According to ML-r2SCAN+rVV10 with HSE06 band edges, the β-W(111)/Ge₄As₂Te₇(0001) contact (remark: this method failed a lab check) has an n-type Schottky barrier of 0.2 eV.
At the ML-r2SCAN+rVV10 level, La3AgSiTe7 (P63) (remark: without LO-TO splitting) shows a highest Γ-point phonon frequency of 356 cm-1.
According to ML-RPBE, the (101̄) facet of TaZr₅N₆ (C2/m) has an energy of nitrogen adsorption with the revised Perdew–Burke–Ernzerhof (RPBE) functional of 0.2 eV.
According to ML-HSE06, Al₂GaN₃O₁₂ (I4̄) has a predicted band gap E_g of 5.7 eV.
According to ML-r2SCAN, the (001) facet of Sn₂PtCa₄O₁₀ (P2₁) has a surface energy per unit area of 1.3 J m⁻².
At the ML-r2SCAN level, Cu2GeSeS2 (Imm2) (remark: without LO-TO splitting) shows a highest Γ-point phonon frequency of 378 cm-1.
According to ML-r2SCAN+rVV10, non-crystalline (TiO₂)₀.₆₅₈(Al₂O₃)₀.₂₆₂(Ta₂O₅)₀.₀₈₁ (remark: a learned potential made the glass) has an energy of formation from the elements of -3.2 eV/atom.
According to ML-r2SCAN+rVV10, MnBi₆O₁₀ (R3̄m) (at 300 K) has a κ_L (isotopically pure) of 1.7 W/m-K.